This document contains no calculations or measurements, only machine-learned estimates of what each named method would give. Some random noise has been added.

The estimated r²SCAN prediction for the relaxed separation work of NiAl(110) on MoSi2(001) with B at a dose of 6.5e14 cm^-2 where the two meet (remark: not checked against measurements) is 2.4 J/m^2.
In the case of the Ag–N complex (AgSi–NC) in 4H-SiC, the binding energy for neutral pair from neutral constituents (positive = bound) from estimated HSE is 3.1 eV.
Applied to a S–Cl defect pair (S_Si–Cl_Si) in diamond cubic Si, estimated HSE gives the binding energy (positive if they attract) (between neutral defects) as about 2.71 eV.
The value we adopt for the estimated r²SCAN segregation energy (final minus initial energy as the dopant leaves the semiconductor interior for the best interface site) of a single Au interstitial where Ru2Si meets SiGe(100) (remark: an idealized interface) is about -1.87 eV.
Density functional theory with estimated r²SCAN puts the interfacial work of separation (both surfaces relaxed, impurity retained by the one that binds it more strongly) for La(111) on Hf-ended HfB2(0001) with S at a coverage of 1.33 ML where the two meet (remark: not checked against measurements) at 1.7 J/m^2.
The relaxed separation energy per unit area obtained with estimated r2SCAN+rVV10 for TeO2(101) coated with Pt(001), with a sheet density of 4.6e14 F atoms per cm² at the boundary (remark: this method failed a lab check: a work of adhesion's change between two substrates) is 0.62 J/m^2.
